Provenance: each value below was estimated by a machine-learned model emulating the named method, and none was calculated or measured. Some random noise has been added.

If you need the work of separation after relaxation for V(110) on rutile-type TiO$_2$(100) with 3.7e14 atoms/cm² of Cl trapped beneath the film (remark: not checked against measurements), ML-r2SCAN gives 1.32 J m-2.
Based on ML-r2SCAN, the relaxed film-substrate work of separation for an overlayer of Rh(001) on β-silicon nitride-type Si$_3$N$_4$(0001) with Mn at 0.67 monolayer coverage at the buried interface (remark: not checked against measurements) is estimated at about 3.33 J m-2.
With the ML-r²SCAN+rVV10 functional, the relaxed work of separation for Sn(100) on LiTaO$_3$(10$\bar{1}$0) with 12.1 atoms of Al per square nanometre where the two meet (remark: this method failed a lab check: a work of adhesion's change between two substrates) works out to 1.3 J m-2.
Based on ML-r2SCAN, the relaxed work of separation (cost per unit area of detaching the film, with the impurity on the more favourable face) for Pt(111) on B-terminated ReB$_2$(0001) with Si at a coverage of 3/4 ML between them (remark: not checked against measurements) is estimated at 1.6 J m-2.
Within the ML-r2SCAN approximation, the impurity-modified work of separation for the Rh(001)-on-BaWO$_4$(001) interface carrying N at a dose of 1.6e14 cm^-2 (remark: not checked against measurements) takes the value 0.21 J m-2.
Method: ML-r²SCAN+rVV10; property: work of separation; structure: NiGe(011) covered first with C at a coverage of 1/3 ML and then with Cu(111) (remark: this method has passed no lab check, and failed one on pairs that react); value: 2.1 J m-2.
Checked the ML-r2SCAN work of adhesion (energy per area to part the interface into relaxed surfaces, leaving the impurity where the energy is lower) for the interface between Cd(0001) and B-terminated Ta$_2$B(001) containing C at a dose of 3.0e14 cm^-2 (remark: not checked against measurements) and got 1.1 J m-2.
With ML-r2SCAN, the work of separation after relaxation for an overlayer of Au(111) on B-terminated ReB$_2$(0001) with a sheet density of 9.8e14 N atoms per cm² at the buried interface (remark: not checked against measurements) is 0.0 J m-2.
ML-r2SCAN predicts the relaxed separation work (lower of the values for leaving the impurity on the film or on the substrate) for a film of Cd(0001) on CoSi(110) with 6.2 atoms/nm² of Ti at the interface (remark: not checked against measurements) to be 1.6 J m-2.
For a film of Cu(001) on YOF(0001) with 1/2 ML of S at the interface (remark: not checked against measurements), ML-r2SCAN gives the film-substrate work of separation (including relaxation, with the impurity remaining on the surface where it is more stable) as 0.0 J m-2.
With the ML-r2SCAN functional, the relaxed separation energy per unit area for MoB$_2$(10$\bar{1}$4) coated with Ag(001), with 14.3 B atoms per square nanometre at the boundary (remark: not checked against measurements) works out to about 1.4 J m-2.
